Rough figures, taken from calculations and perturbed at random

crystal	case	theory	remark	result
diamond-cubic Ge	single S atom replacing Ge directly beside Sb on the Ge sublattice	approximate HSE06	at or just beyond a band edge in HSE06	location of ε(+1/-1) above the valence band edge 0.9 eV
baddeleyite (ZrO2)	Ge atom occupying a Zr site next to a missing Zr atom	approximate HSE06	the host may rearrange around Ge_Zr–v_Zr(-2); Ge_Zr–v_Zr(-4) may not be converged	transition level above valence band (-2/-4) 2.6 eV